Estimated by a model fitted to DFT

## dicobalt boride (101) on monoclinic bismuth vanadate (11-1)
surrogate r²SCAN+rVV10 results
remark: this method failed a lab check: work of separation
W_sep: 1.3 J m-2